# Properties predicted by machine learning for materials that may not exist (not calculations)

Ir2CoSr2 in Immm, orthorhombic; ML-DFT-r2SCAN; product of resistivity and mean free path: 19.8 ×10⁻¹⁶ Ω m²
RuCuNiAc in Pmmm, orthorhombic; ML-DFT-r2SCAN; current spin polarization: 7 %
HfBa2BiO6 in R3, rhombohedral; ML-DFT-r2SCAN; speed of sound (transverse waves): 2.76 km s⁻¹
CoC2NiGe2 in P-3m1, trigonal; ML-DFT-r2SCAN; E(lowest non-FM order) − E(FM): -6 meV per magnetic atom